Machine-learning estimates, not calculations

Q: What does estimated r2SCAN+rVV10 give for a film of rhombohedral Al2O3(0001) on MnTe(10-12)?
A: The work of separation W_sep is 0.93 J/m2.

Task: estimate the estimated r2SCAN+rVV10 result for P63/mmc Mg(10-10) on Pmc21 AlGaN2(100) [wurtzite (11-20)] (remark: this method failed a lab check: work of separation).
Answer: work of separation W_sep 1.77 J/m2

Q: What does estimated r2SCAN+rVV10 give for a film of Sr3Sn2O7(100) on TiPtGe(110)?
A: The work of separation W_sep is 1.28 J/m2.

Q: What does estimated r2SCAN+rVV10 give for a film of GeAsSe(001) on LaBO3(101)?
A: The work of separation W_sep is 0.36 J/m2.

Q: What does estimated r2SCAN+rVV10 give for P4/nmm BiOF(001) on P-6m2 GaSe(0001)?
A: The work of separation W_sep is 0.25 J/m2.

Task: estimate the estimated r2SCAN+rVV10 result for La(111) on B-terminated CuAl2-type Mo2B(001) (remark: this method has passed no lab check, and failed one on pairs that react).
Answer: work of separation W_sep 3.07 J/m2

Q: What does estimated r2SCAN+rVV10 give for Pm-3m AuZn(100) on P4/nmm BiOCl(001) (remark: this method failed a lab check: work of separation)?
A: The work of separation W_sep is 0.42 J/m2.

Q: What does estimated r2SCAN+rVV10 give for a film of TiC(100) on Mg2NF(001) (remark: this method failed a lab check: work of separation)?
A: The work of separation W_sep is 2.15 J/m2.

Q: What does estimated r2SCAN+rVV10 give for a film of Ti3Al(20-21) on TiSi2(001) [Cmcm]?
A: The work of separation W_sep is 3.64 J/m2.

Q: What does estimated r2SCAN+rVV10 give for Fm-3m Rh2P(110) on Pm-3m ZrRu(111)?
A: The work of separation W_sep is 3.98 J/m2.

Task: estimate the estimated r2SCAN+rVV10 result for Pm-3m TmTl(100) on P63/mmc Hf(10-11).
Answer: work of separation W_sep 2.9 J/m2

Task: estimate the estimated r2SCAN+rVV10 result for a film of NiS(11-20) on CuAlSe2(110) (remark: this method failed a lab check: work of separation).
Answer: work of separation W_sep 1 J/m2

Task: estimate the estimated r2SCAN+rVV10 result for a film of AlTaO4(010) on TlAgTe(001).
Answer: work of separation W_sep 0.67 J/m2

Task: estimate the estimated r2SCAN+rVV10 result for a film of HoS(100) on Bi2GeO5(110) (remark: this method failed a lab check: work of separation).
Answer: work of separation W_sep 1.65 J/m2

Q: What does estimated r2SCAN+rVV10 give for a film of LaCuO3(11-20) on SrMg2N2(0001) (remark: this method failed a lab check: work of separation)?
A: The work of separation W_sep is 1.83 J/m2.

Task: estimate the estimated r2SCAN+rVV10 result for a film of LuRh2(111) on Ti2AlN(0001).
Answer: work of separation W_sep 5.6 J/m2

Task: estimate the estimated r2SCAN+rVV10 result for a film of BaO(100) on KCl(100).
Answer: work of separation W_sep 0.25 J/m2

Task: estimate the estimated r2SCAN+rVV10 result for a film of Ga2Se3(010) on Sr2NI(10-11).
Answer: work of separation W_sep 0.64 J/m2

Q: What does estimated r2SCAN+rVV10 give for a film of TiO2(110) [P4_2/mnm] on Xe(100)?
A: The work of separation W_sep is 0.14 J/m2.

Q: What does estimated r2SCAN+rVV10 give for P6/mmm AlB2(0001) on P63/mmc Sc2O2S(0001) (remark: this method failed a lab check: work of separation)?
A: The work of separation W_sep is 0.72 J/m2.

Task: estimate the estimated r2SCAN+rVV10 result for a film of Ir(110) on RbF(100) (remark: this method failed a lab check: work of separation).
Answer: work of separation W_sep 0.71 J/m2

Q: What does estimated r2SCAN+rVV10 give for Al(111) on rutile-type MgF2(101) (remark: this method failed a lab check: a work of adhesion's change between two substrates)?
A: The work of separation W_sep is 0.33 J/m2.

Q: What does estimated r2SCAN+rVV10 give for a film of Ti(10-11) on LaMg3(110)?
A: The work of separation W_sep is 2.65 J/m2.

Task: estimate the estimated r2SCAN+rVV10 result for Pm-3m YbIn(110) on P-6m2 WC(11-20).
Answer: work of separation W_sep 3.3 J/m2